Estimates, from a fitted model

Columns: ML-estimated Debye θ [K]; ML-estimated heat conductivity [W/(cm K)]
Ga0.92Dy0.08 | 280 0.234
TbPt2Ga | 230 0.192
DyTlAu | 190 0.132
CaCo2Sb2 [I4/mmm] | 250 0.151
EuMn2S5 | 290 0.0184
HoP0.9As0.1 | 340 0.053
LaFeS3 | 290 0.0158
Rb15Na3Sn3BP11 | 180 0.0066
Lu0.9La0.1 | 170 0.112
Fe1.04Te0.8Se0.2 [P4/nmm] | 190 0.0278
Ca2Zn7As6 | 300 0.0248
La0.9Sc0.1Cu0.4Te2 | 210 0.0084
Au0.23Rh0.77Te2 | 210 0.082
NbCuS | 290 0.0406
DyYSe3 | 240 0.0125
YZnNi2 | 310 0.262
Eu3Al | 150 0.0315
Al0.15Br0.85I | 97 0.0065
Ir3Se | 260 0.106
S5Sn2Ga | 240 0.0143
ScFeP | 510 0.069
Cu0.4248Pd2.4072Au0.216Sn0.952 | 260 0.338
Mn3.5Ge0.5 | 420 0.074
ScNi2P | 420 0.129
Ni4Ga8.79Sn3.21 | 300 0.376
Ga13Ce | 270 0.205
ScNbTiVSn | 280 0.069
Ni0.6Co0.4 | 460 1.41
Mg4.8Li0.2Si16Pd10 [F-43m] | 400 0.0336
Ba3Co4Ni2P6 | 340 0.158
BeTe2Ni | 230 0.086
Sr3Li2Ag6Sn3Se13 | 180 0.00443